| compound | symmetry | system | functional | remark | result |
|---|---|---|---|---|---|
| Sr2La2O5 | Pnma | - | ML-r²SCAN | without LO-TO splitting | highest optical phonon frequency at Γ 558 cm⁻¹ |
| Cr1 Ir5 Mn3 V4 Zn2 | Amm2 | - | ML-r²SCAN, quasi-harmonic to first order | - | r²SCAN orientation-averaged coefficient of linear thermal expansion at room temperature 9.1 ppm/°C |
| Ge1 S1 Se1 | I-42d | - | ML-r²SCAN | - | effective mass of holes 1.19 m_0 |
| In2 Te9 Zn7 | P-6 | - | ML-r²SCAN+rVV10 | - | ΔEf -0.47 eV/atom |
| ordered Ba1.5Sr0.5Sn | Ibam | - | ML-r²SCAN | without LO-TO splitting | highest optical phonon frequency at Γ 133 cm⁻¹ |
| GST-147 | P-3m1 | vacancy-mediated Ge self-diffusion, ion charge: 2, path: the easiest | ML-r²SCAN+rVV10 on a learned potential's paths | - | activation energy for migration 1.66 eV |
| BGaSe2 | Pm | - | ML-r²SCAN+rVV10 | - | bulk modulus 34.1 GPa |
| Ag2 Ge1 Hg1 S3 Se1 | Cmmm | - | ML-HSE06 with spin-orbit coupling | - | predicted Eg 0.90 eV |
| La1 N1 Sr1 | R3m | - | ML-r²SCAN+rVV10 | - | predicted Eg 0.00 eV |
| ordered Sc0.25Ga0.75Fe2N3 | R3m | (11-20)-oriented surface | ML-r²SCAN | - | surface energy σ 1.74 J/m² |
| As5 Pr4 Zn3 | P-6m2 | - | ML-r²SCAN | - | intrinsic resistivity at 300 K 57 μΩ cm |
| Zr2Rh on O-terminated diamond(111) | - | - | ML-r²SCAN | - | interface energy per unit area -6.45 J/m² |